Machine-learning estimates, not calculations

| crystal | functional | remark | W_sep [J m⁻²] |
|---|---|---|---|
| Pm-3m LaPd3(111) on Fm-3m HfB12(111) | surrogate r²SCAN+rVV10 | - | 3.38 |
| Fm-3m Pd(111) on Pm-3m NdHg(100) | surrogate r²SCAN+rVV10 | - | 3.95 |
| Ag(001) in contact with CrB-type YSi(111) | surrogate r²SCAN+rVV10 | this method has passed no lab check, and failed one on pairs that react | 1.84 |
| Pm3̄n V₃Ge(100) covered by Cmcm VB(010) | surrogate r²SCAN+rVV10 | - | 5.13 |